ML estimates for real and hypothetical materials (not first-principles results).

ML-DFT (r2SCAN) predicts that Al$_{24}$Bi$_3$As$_8$P$_{35}$ (Fdd2, no. 43) (temperature: 300) has a directionally averaged lattice thermal conductivity κ$_l$ at room temperature for a monoisotopic composition (Peierls–Boltzmann equation, r2SCAN) of 7.6 W m-1 K-1.

ML-DFT (r2SCAN) predicts that Rb$_{12}$B$_4$As$_4$P$_3$N (P4$_2$/nmc, no. 137) (temp. 300 K) has a lattice contribution to thermal conductivity in the isotopically pure limit of 0.44 W m-1 K-1.

ML-DFT (r2SCAN) gives Sr2NdRuO6 (C2/c) (at 300 K) a lattice contribution to thermal conductivity in the isotopically pure limit of 2.12 W m-1 K-1.

ML-r2SCAN+U predicts that AgRuSi$_2$O$_6$ (C2/c, no. 15) (temp. 300 K) has a lattice contribution to thermal conductivity in the isotopically pure limit of 4.9 W m-1 K-1.

ML-DFT (r2SCAN) gives HfSi$_2$Pt$_3$O$_{12}$ (Cc, no. 9) (temp. 300 K) a lattice contribution to thermal conductivity in the isotopically pure limit of 14.0 W m-1 K-1.

ML-r2SCAN+rVV10 gives NaInS$_2$ (Pna2$_1$, no. 33) (temp. 300 K) a lattice contribution to thermal conductivity in the isotopically pure limit of 2.40 W m-1 K-1.

ML-DFT (r2SCAN) gives LiRhZrO$_4$ (Imma, no. 74) a directionally averaged lattice thermal conductivity κ$_l$ at room temperature for a monoisotopic composition (Peierls–Boltzmann equation, r2SCAN) of 11.3 W m-1 K-1.

ML-DFT (r2SCAN) predicts that Al$_2$PdO$_4$F$_2$ (Pnma, no. 62) has a directionally averaged lattice thermal conductivity κ$_l$ at room temperature for a monoisotopic composition (Peierls–Boltzmann equation, r2SCAN) of 27.8 W m-1 K-1.

ML-DFT (r2SCAN) predicts that RaCoO$_2$ (P2$_1$, no. 4) (temp. 300 K) has a lattice contribution to thermal conductivity in the isotopically pure limit of 1.71 W m-1 K-1.

ML-DFT (r2SCAN) predicts that SrCaHf2O6 (Cmcm) (at 300 K) has a lattice contribution to thermal conductivity in the isotopically pure limit of 4.5 W m-1 K-1.

ML-r2SCAN+rVV10 predicts that As2S3 (Pmn21) (at 300 K) has a lattice contribution to thermal conductivity in the isotopically pure limit of 2.22 W m-1 K-1.

ML-DFT (r2SCAN) predicts that RbBS$_3$ (P2$_1$2$_1$2$_1$, no. 19) (temp. 300 K) has a lattice contribution to thermal conductivity in the isotopically pure limit of 0.66 W m-1 K-1.

ML-DFT (r2SCAN) gives Sm$_3$Mo$_2$WN$_9$ (R-3, no. 148) a directionally averaged lattice thermal conductivity κ$_l$ at room temperature for a monoisotopic composition (Peierls–Boltzmann equation, r2SCAN) of 3.07 W m-1 K-1.

ML-r2SCAN+rVV10 predicts that Ga$_4$SnAs$_2$Te (I-42m, no. 121) has a directionally averaged lattice thermal conductivity κ$_l$ at room temperature for a monoisotopic composition (Peierls–Boltzmann equation, r2SCAN) of 16.1 W m-1 K-1.

ML-DFT (r2SCAN) gives Sc$_4$N$_2$S$_3$ (C2/m, no. 12) (temp. 300 K) a lattice contribution to thermal conductivity in the isotopically pure limit of 9.3 W m-1 K-1.

ML-r2SCAN+rVV10 gives Mg$_2$Al$_2$Po$_3$O$_2$ (Cc, no. 9) (temperature: 300) a directionally averaged lattice thermal conductivity κ$_l$ at room temperature for a monoisotopic composition (Peierls–Boltzmann equation, r2SCAN) of 2.31 W m-1 K-1.

ML-DFT (r2SCAN) gives KMgSb (P4/nmm, no. 129) (temperature: 300) a directionally averaged lattice thermal conductivity κ$_l$ at room temperature for a monoisotopic composition (Peierls–Boltzmann equation, r2SCAN) of 3.7 W m-1 K-1.

ML-r2SCAN+rVV10 gives Ba$_7$La$_6$Al$_4$Te$_{22}$ (I-42d, no. 122) a directionally averaged lattice thermal conductivity κ$_l$ at room temperature for a monoisotopic composition (Peierls–Boltzmann equation, r2SCAN) of 0.55 W m-1 K-1.

ML-r2SCAN+rVV10 predicts that Cu$_2$ZnP$_8$ (P1, no. 1) has a directionally averaged lattice thermal conductivity κ$_l$ at room temperature for a monoisotopic composition (Peierls–Boltzmann equation, r2SCAN) of 3.3 W m-1 K-1.

ML-DFT (r2SCAN) predicts that rubidium metaborate (RbBO$_2$) (R-3m, no. 166) (temp. 300 K) has a lattice contribution to thermal conductivity in the isotopically pure limit of 1.04 W m-1 K-1.

ML-DFT (r2SCAN) predicts that PbGe$_3$O$_7$ (P2$_1$/m, no. 11) (temp. 300 K) has a lattice contribution to thermal conductivity in the isotopically pure limit of 3.20 W m-1 K-1.

ML-r2SCAN+U gives NiTiTeO6 (P-31c) (at 300 K) a lattice contribution to thermal conductivity in the isotopically pure limit of 7.4 W m-1 K-1.

ML-DFT (r2SCAN) gives Sr$_2$Hf$_2$Si$_8$N$_2$O$_{19}$ (P6$_3$mc, no. 186) a directionally averaged lattice thermal conductivity κ$_l$ at room temperature for a monoisotopic composition (Peierls–Boltzmann equation, r2SCAN) of 1.72 W m-1 K-1.

ML-DFT (r2SCAN) predicts that RbV$_5$S$_8$ (Cm, no. 8) (temp. 300 K) has a lattice contribution to thermal conductivity in the isotopically pure limit of 4.1 W m-1 K-1.

ML-DFT (r2SCAN) gives ZnSeF$_4$·H$_2$F (C2/c, no. 15) (temp. 300 K) a lattice contribution to thermal conductivity in the isotopically pure limit of 1.14 W m-1 K-1.

ML-r2SCAN+rVV10 predicts that Rb2Pd3US6 (Fmmm) (at 300 K) has a lattice contribution to thermal conductivity in the isotopically pure limit of 1.22 W m-1 K-1.

ML-r2SCAN+rVV10 gives Be5Te3Se2 (C2) (at 300 K) a lattice contribution to thermal conductivity in the isotopically pure limit of 52 W m-1 K-1.

ML-r2SCAN+rVV10 gives NaHoBr$_4$ (P-1, no. 2) (temp. 300 K) a lattice contribution to thermal conductivity in the isotopically pure limit of 0.60 W m-1 K-1.

ML-r2SCAN+rVV10 gives In$_4$Ga$_2$Si$_6$O$_{21}$ (P-1, no. 2) a directionally averaged lattice thermal conductivity κ$_l$ at room temperature for a monoisotopic composition (Peierls–Boltzmann equation, r2SCAN) of 6.1 W m-1 K-1.

ML-r2SCAN+rVV10 gives IS$_2$ (P1, no. 1) (temp. 300 K) a lattice contribution to thermal conductivity in the isotopically pure limit of 0.76 W m-1 K-1.

ML-DFT (r2SCAN) gives RbGeBr$_2$F (P2$_1$/m, no. 11) a directionally averaged lattice thermal conductivity κ$_l$ at room temperature for a monoisotopic composition (Peierls–Boltzmann equation, r2SCAN) of 0.53 W m-1 K-1.

ML-DFT (r2SCAN) predicts that Ba$_2$La$_2$ErGa$_6$MoO$_{18}$ (P-1, no. 2) (temp. 300 K) has a lattice contribution to thermal conductivity in the isotopically pure limit of 2.32 W m-1 K-1.